Surrogate-model predictions

[ML-estimated r²SCAN+rVV10] Pnma Pt2Ge3(100) on Pbcn W2C(101): work of separation = 4.1 J/m²
[ML-estimated r²SCAN+rVV10] film of fcc Au(100) on CdSb-type ZnAs(001) (remark: this method failed a lab check: work of separation): work of separation = 1.55 J/m²
[ML-estimated r²SCAN+rVV10] film of L10 NbIr(100) on orthorhombic LaGaO3(001) (remark: this method failed a lab check: work of separation): work of separation = 3.08 J/m²
[ML-estimated r²SCAN+rVV10] I4/mmm TiAl3(101) on Pm-3n Mo3Ga(110): work of separation = 4.72 J/m²
[ML-estimated r²SCAN+rVV10] film of tetragonal Ir3Si(101) on tetragonal FePt(001): work of separation = 4.78 J/m²
[ML-estimated r²SCAN+rVV10] film of tetragonal YSi2(101) on cubic Ba3SnO(100): work of separation = 1.39 J/m²
[ML-estimated r²SCAN+rVV10] film of fluorite-type NiSi2(110) on hexagonal TaB2(0001): work of separation = 4.07 J/m²
[ML-estimated r²SCAN+rVV10] film of CaCu5-type YCo5(0001) on tetragonal HfSiS(001): work of separation = 1.98 J/m²
[ML-estimated r²SCAN+rVV10] film of cubic ScSb(100) on rhombohedral Al4C3(0001) (remark: this method failed a lab check: work of separation): work of separation = 0.7 J/m²
[ML-estimated r²SCAN+rVV10] film of tetragonal Ni3P(110) on trigonal MgI2(0001) (remark: this method failed a lab check: work of separation): work of separation = 0.34 J/m²
[ML-estimated r²SCAN+rVV10] film of B2 VTc(111) on rhombohedral GeSb2Te4(0001) (remark: this method failed a lab check: work of separation): work of separation = 2.51 J/m²
[ML-estimated r²SCAN+rVV10] Cmcm ZrSi(010) on P4/mmm FePt(101): work of separation = 3.71 J/m²
[ML-estimated r²SCAN+rVV10] TiN(001) on YAlO3(100) (orthorhombic perovskite structure) (remark: this method failed a lab check: a work of adhesion's change between two substrates): work of separation = 1.4 J/m²
[ML-estimated r²SCAN+rVV10] film of cubic CoGa(110) on fcc Pt(110): work of separation = 4.25 J/m²
[ML-estimated r²SCAN+rVV10] film of tetragonal CuMnAs(001) on rhombohedral SnSb2Te4(0001) (remark: this method failed a lab check: work of separation): work of separation = 1.3 J/m²
[ML-estimated r²SCAN+rVV10] film of rhombohedral PdCoO2(01-15) on C15 MgCu2(111): work of separation = 3.27 J/m²
[ML-estimated r²SCAN+rVV10] film of hexagonal NiSb(10-10) on rhombohedral CuAlO2(01-12) (remark: this method failed a lab check: work of separation): work of separation = 0.46 J/m²
[ML-estimated r²SCAN+rVV10] film of cubic ScS(100) on rhombohedral Bi2Se3(0001) (remark: this method failed a lab check: work of separation): work of separation = 0.7 J/m²
[ML-estimated r²SCAN+rVV10] Pm-3m ZrRu(110) on F-43m LiZnP(110) (remark: this method failed a lab check: work of separation): work of separation = 2.58 J/m²
[ML-estimated r²SCAN+rVV10] P63/mmc WB2(0001) on F-43m BeTe(111)A (remark: this method failed a lab check: work of separation): work of separation = 2.37 J/m²
[ML-estimated r²SCAN+rVV10] P-6m2 WC(10-11) on I-42m Zr3GeO8(101) (remark: this method failed a lab check: work of separation): work of separation = 2.41 J/m²
[ML-estimated r²SCAN+rVV10] film of MAX-phase Zr2InN(0001) on tetragonal V8N(100): work of separation = 4.48 J/m²
[ML-estimated r²SCAN+rVV10] film of hexagonal C(0001) on tetragonal TiAl3(112): work of separation = 0.27 J/m²
[ML-estimated r²SCAN+rVV10] film of fcc Co(110) on tetragonal MnIr(110): work of separation = 4.57 J/m²
[ML-estimated r²SCAN+rVV10] film of hexagonal Tc(0001) on rock-salt LiF(100) (remark: this method failed a lab check: work of separation): work of separation = 0.48 J/m²
[ML-estimated r²SCAN+rVV10] film of NaTl-type LiGa(111) on orthorhombic TiSi(001): work of separation = 1.46 J/m²
[ML-estimated r²SCAN+rVV10] Fd-3m NdMg2(100) on Pca21 PtGeSe(100) (remark: this method failed a lab check: work of separation): work of separation = 2.56 J/m²
[ML-estimated r²SCAN+rVV10] BaO-terminated BaTiO3(001)–Ce(111) interface (remark: this method failed a lab check: a work of adhesion's change between two substrates): work of separation = 1.1 J/m²
[ML-estimated r²SCAN+rVV10] film of FeB-type ZrGe(010) on orthorhombic Y3TaO7(100) (remark: this method failed a lab check: work of separation): work of separation = 2.01 J/m²
[ML-estimated r²SCAN+rVV10] film of hexagonal Re(10-11) on orthorhombic V2MoO8(010) (remark: this method failed a lab check: work of separation): work of separation = 3.48 J/m²
[ML-estimated r²SCAN+rVV10] R3m NiS(02-21) on Pn-3m Ag2O(110) (remark: this method failed a lab check: work of separation): work of separation = 1.34 J/m²
[ML-estimated r²SCAN+rVV10] film of fcc Ni(100) on orthorhombic CsO(011) (remark: this method failed a lab check: work of separation): work of separation = 0.53 J/m²